Within ML-DFT-r2SCAN, the neutral Cd vacancy (V$_\text{Cd}$) in BeCdTe$_{2}$ in I-42d, tetragonal (Cd-rich) is found to have a defect formation energy of 2.67 eV.
Within ML-DFT-r2SCAN, Os$_{3}$Ti$_{7}$ in Im-3m, cubic is found to have a ΔE$_{f}$ of -0.46 eV atom⁻¹.
Within ML-r2SCAN with HSE06 band edges, a P-on-Sn antisite defect (P$_\text{Sn}$) in P$_{2}$SnZr in I-42d, tetragonal (remark: further charges may be stable) is found to have an E(0/-) - E$_{VBM}$ of 0.53 eV.
Within ML-DFT-r2SCAN, LiInO2 in R-3m is found to have an average LTC at 300 K excluding isotope scattering, from r2SCAN Boltzmann transport calculations of 4.4 W m-1 K-1.